Compound & Theory & Remark & W$_{sep}$ [J/m²] \\
\hline
cobalt digermanide (201)/vanadium pentoxide (001) interface & ML-r²SCAN+rVV10 & this method failed a lab check & 1.04 \\
t-HfO$_2$(101)/lithium zinc nitride (100) interface & ML-r²SCAN+rVV10 & this method failed a lab check & 1.67 \\
P6/mmm YB2(11-20) on P63/mmc MoS2(0001) & ML-r²SCAN+rVV10 & this method failed a lab check & 0.98 \\
ruthenium(0001)/nickel disilicide (111) interface & ML-r²SCAN+rVV10 & this method failed a lab check & 3.92 \\
monoclinic molybdenum dioxide (010)/hexagonal molybdenum disulfide (0001) interface & ML-r²SCAN+rVV10 & this method failed a lab check & 0.24 \\
C2/c Ta6S(001) on Pnma YScO3(001), fit 2 & ML-r²SCAN+rVV10 & this method failed a lab check & 2.39 \\
C2/m NbTe2(20-1) on Cmmm Ta5B6(010) & ML-r²SCAN+rVV10 & this method failed a lab check & 1.50 \\
P63/mmc Ti3Al(0001) on Imma Zn2SnO4(010) [spinel (110)] & ML-r²SCAN+rVV10 & this method failed a lab check & 4.59 \\
lead sulfide (100)/niobium dioxide (100) interface & ML-r²SCAN+rVV10 & this method failed a lab check & 0.63 \\
Fm-3m ZrO2(110) on P-4m2 Ga2AsP(112) [zincblende (110)] & ML-r²SCAN+rVV10 & this method failed a lab check & 1.12 \\
Fm-3m SrF2(111) on Fd-3m C(110), fit 4 & ML-r²SCAN+rVV10 & this method failed a lab check & 0.37 \\
Nb$_5$N$_6$(10$\bar{1}$0)/ScAl$_3$N$_4$(010) [wurtzite (11-20)] interface & ML-r²SCAN+rVV10 & this method failed a lab check & 2.89 \\